Surrogate-model predictions

According to ML-predicted r2SCAN+rVV10, a Cr<sub>3</sub>C(001) (Pnma)/Pt<sub>3</sub>Si(110) (C2/m) junction has a work of separation (WoS) of 5.07 J/m2. According to ML-predicted r2SCAN+rVV10, a TiC(100) (Fm-3m)/BaHI(001) (P4/nmm) junction (remark: this method failed a lab check: work of separation) has a work of separation (WoS) of 0.25 J/m2. According to ML-predicted r2SCAN+rVV10, I4/mcm W5Si3(110) on C2/m HgCdO2(11-1) (remark: this method failed a lab check: work of separation) has a work of separation (WoS) of 3.17 J/m2. According to ML-predicted r2SCAN+rVV10, an YB<sub>2</sub>(10-11) (P6/mmm)/ZrC(100) (Fm-3m) junction has a work of separation (WoS) of 2.28 J/m2.